ML estimates for materials that may not exist (not first-principles results)

| crystal | space group | functional | remark | result |
|---|---|---|---|---|
| ZrN(100)/monolayer h-BN junction | - | ML-r2SCAN+rVV10 with HSE06 band edges | this method failed a lab check | n-type barrier height 0.72 eV |
| tetragonal Ta2Pt2GaBi | I-42d, No. 122 | ML-r²SCAN | - | εs 25.0 |